Approximate values: calculated results with some random noise added.

Result for the GdSi–Si(110) interface (remark: this method failed its lab check; 4f levels left out), approximate r2SCAN with HSE06 band edges level, Schottky barrier to the valence band: 0.31 eV.
With exchange and correlation described by approximate r2SCAN+rVV10 with HSE06 band edges, the Schottky barrier to the valence band for hexagonal LaSeF(10-10) covered by orthorhombic Ta5B6(111) (remark: this method failed a lab check: a barrier's change between two metals on one substrate) is about 1.91 eV.
In approximate r2SCAN with HSE06 band edges, the Schottky barrier to the valence band associated with the Mo3Si–Si(100) interface, with Bi segregation (remark: this method failed its lab check) is about 0.24 eV.
For a system consisting of Be deposited on HfSiO4 (remark: a learned potential made the glass; doubtful), the approximate r2SCAN with HSE06 band edges Schottky barrier to the valence band is about 4.66 eV.
For the CaGe–GaN(000-1) interface (remark: this method failed its lab check), the Schottky barrier to the valence band at the approximate r2SCAN with HSE06 band edges level of theory is about 1.81 eV.
